Surrogate-model predictions

anatase TiO2, nearest-neighbor pair of the Ti vacancy and C in place of one O atom by surrogate HSE06 (remark: shallow levels aren't counted) → ε(+4/+2) above the valence band maximum 1.54 eV
GaP, P-site N with an adjacent P vacancy with charge +1, zinc-blende by surrogate r2SCAN → migration energy 2.75 eV
α-Al2O3 (R-3c), one Ge atom in place of a host Al atom and interstitial N side by side by estimated HSE06 → binding energy (positive if they attract) (between neutral defects) 3.11 eV
monoclinic HfO2, nearest-neighbor pair of a N_i interstitial and an extra, interstitial Cu atom by ML-predicted HSE06 (remark: shallow levels aren't counted) → transition level above valence band (+4/+3) 1.49 eV
4H-SiC (P63mc), vanadium (V, which isn't a vacancy) on C's site next to interstitial F by estimated HSE06 (remark: shallow levels aren't counted) → double acceptor level (-/2-) above Ev 3.12 eV
wurtzite ZnO (P63mc), K_i defect paired with Al at a site normally held by Zn at nearest-neighbour distance by estimated HSE06 → pair binding energy (Al_Zn(+1) + K_i(+1) → Al_Zn–K_i(+2)) -0.52 eV
wurtzite GaN, Li_Ga-Sn_Ga complex by surrogate HSE06 → binding energy (positive if they attract) (between neutral defects) 3.23 eV
diamond cubic Si, one Co atom in an interstitial position and a single F interstitial on neighbouring sites by surrogate HSE06 → Fermi-level-dependent binding energy at the valence band's top -0.14 eV
MgO (Fm-3m), Co migration by the interstitial mechanism, rock-salt, charge +2 by ML-predicted r2SCAN → migration barrier 0.57 eV
Hf0.5Zr0.5O2 in hafnia's polar orthorhombic form, with Hf and Zr in alternate (001) planes, Sb occupying one Hf site adjacent to a single Zr vacancy by surrogate HSE06 → binding energy for E_F pinned at the host's own trapped hole's level 0.32 eV
SnO2 (P42/mnm), interstitial Ta atom [+2], rutile by ML-estimated HSE06 → kinetic barrier to long-range diffusion 1.83 eV
beta-Si3N4 (P63/m), Al_Si-Ga_Si pair by ML-HSE06 → binding energy for all-neutral constituents 0.31 eV
wurtzite AlN (P63mc), nearest-neighbour pair of a single Mg atom replacing Al and Ta occupying one Al site by ML-estimated HSE06 → binding energy (positive if they attract) (Fermi level at the valence band's top) 0.43 eV
bixbyite In2O3, nearest-neighbour configuration of interstitial Fe and the La-on-In substitution by surrogate HSE06 → binding energy for all-neutral constituents 0.14 eV
alpha-Ge, complex of In at a Ge site and substitutional Mo on the Ge sublattice by ML-predicted HSE06 → binding energy at E_F = the valence band's top 0.95 eV
α-quartz SiO2, extra Li atom between lattice sites with interstitial Cu as its nearest neighbour by ML-HSE06 → binding energy at E_F = the valence band's top -1.48 eV